Surrogate-model predictions

formula & functional & remark & result \\
\hline
hexagonal ThIr$_5$ (10$\bar{1}$0)/orthorhombic Y$_4$C$_5$ (110) junction & surrogate r²SCAN+rVV10 & - & ideal work of separation (W$_{sep}$) 3.06 J/m² \\
cubic TiRe (110)/orthorhombic SrRuO$_3$ (100) junction & surrogate r²SCAN+rVV10 & - & ideal work of separation (W$_{sep}$) 3.68 J/m² \\
cubic C (111)/orthorhombic Ca$_2$Ge (100) junction & surrogate r²SCAN+rVV10 & - & ideal work of separation (W$_{sep}$) 1.83 J/m² \\
Fm-3m Ag(110) on P-3m1 Ge2Sb2Te5(0001) & surrogate r²SCAN+rVV10 & this method failed a lab check: work of separation & ideal work of separation (W$_{sep}$) 0.88 J/m² \\
hexagonal CuScO$_2$ (10$\bar{1}$0)/hexagonal ScAl$_3$C$_3$ (0001) junction & surrogate r²SCAN+rVV10 & - & ideal work of separation (W$_{sep}$) 1.54 J/m² \\
hexagonal La (0001)/rhombohedral RbNdO$_2$ (0001) junction & surrogate r²SCAN+rVV10 & this method failed a lab check: work of separation & ideal work of separation (W$_{sep}$) 0.35 J/m² \\
P63/mmc Nb2AlC(0001) on F-43m SiC(110) & surrogate r²SCAN+rVV10 & this method failed a lab check: work of separation & ideal work of separation (W$_{sep}$) 4.38 J/m² \\
orthorhombic LaRh (010)/W (110) [Im$\bar{3}$m] junction & surrogate r²SCAN+rVV10 & - & ideal work of separation (W$_{sep}$) 2.85 J/m² \\
cubic Nb (111)/cubic Pt (100) junction & surrogate r²SCAN+rVV10 & - & ideal work of separation (W$_{sep}$) 6.29 J/m² \\
cubic Ir$_3$Ge$_7$ (110)/hexagonal Y$_5$Si$_3$ (10$\bar{1}$0) junction & surrogate r²SCAN+rVV10 & - & ideal work of separation (W$_{sep}$) 3.03 J/m² \\
rhombohedral AlF$_3$ (01$\bar{1}$2)/orthorhombic CdUO$_4$ (010) junction & surrogate r²SCAN+rVV10 & - & ideal work of separation (W$_{sep}$) 0.44 J/m² \\
tetragonal CdAs$_2$ (110)/tetragonal La$_2$Pd$_2$O$_5$ (110) junction & surrogate r²SCAN+rVV10 & - & ideal work of separation (W$_{sep}$) 0.99 J/m² \\
cubic LaPb$_3$ (111)/hexagonal CdS (10$\bar{1}$0) junction & surrogate r²SCAN+rVV10 & this method failed a lab check: work of separation & ideal work of separation (W$_{sep}$) 0.8 J/m² \\
Sc (0001)/ZnAl$_2$O$_4$ (001) interface & surrogate r²SCAN+rVV10 & this method failed a lab check: a work of adhesion's change between two substrates & separation work 1.89 J/m² \\
Pnma NiGe(101) on Fd-3m ZrMo2(110) & surrogate r²SCAN+rVV10 & - & ideal work of separation (W$_{sep}$) 4.2 J/m² \\
hexagonal V$_2$AlC (0001)/hexagonal Pm (0001) junction & surrogate r²SCAN+rVV10 & - & ideal work of separation (W$_{sep}$) 3.34 J/m² \\